Estimates, from a fitted model

Columns: ML-estimated forbidden gap [eV]; ML-estimated total thermal conductivity [W/(m K)]; ML-estimated formation enthalpy [eV/atom]
Mn0.1Ni0.9O = 3.7 13 -1.34
KNbS3 (No. 221) = 1.1 1.3 -1.23
Tb4Si3Se12 = 1.9 1.1 -1.38
ScIO = 3.4 4.0 -2.81
AgCu2TiSe4 = 1.3 1.6 -0.59
Ba0.5Sr0.5Si2 = 1.2 12 -0.46
BeGeP1.88Si0.12 = 1.7 31 -0.34
Sc0.23Ga0.77N = 3.6 17 -0.99
Sm2O0.75S2.25 = 2.8 2.1 -2.82
Sn2InSe2I3 (No. 63) = 1.7 0.47 -0.51
V0.5Au0.5Cl3 (R-3) = 1.5 0.8 -0.87
YMg7O12 (C2/m) = 5.5 4.6 -2.69
CoBO3 = 2.3 23 -1.95
Tl2SnHgSe3S (Cm) = 1.3 0.33 -0.37
CaSiHgSe4 = 2.5 0.63 -0.94
Zn1.8Cd1.2P2 = 1.0 2.1 -0.29
SmAgTeSe = 1.3 0.75 -1.23
Cd0.82Hg0.18Se = 1.0 1.6 -0.63
Na0.14K0.86AsSe2 = 1.9 0.79 -0.66
Ag3CuS4 = 1.0 2.3 -0.16
Sb0.85Ga0.15SeBr = 1.8 0.68 -0.48
SrPtSnS4 = 1.7 1.1 -1.03
ScS2H = 2.6 4.7 -1.43
Pb2Nd2O5 (P-1) = 3.1 1.8 -2.50